Rough figures, taken from calculations and perturbed at random

Zn at a site normally held by Ga next to the V_N defect in wurtzite GaN (P63mc) was studied in approximate HSE06, where its ε(+2/0) above the valence band maximum equals 1.09 eV.